Estimates for ideal, clean interfaces

crystal & functional & interface separation energy [J/m^2] \\
\hline
cubic CuI(110)/ZnGa$_2$O$_4$(110) & ML-predicted r2SCAN+rVV10 & 0.79 \\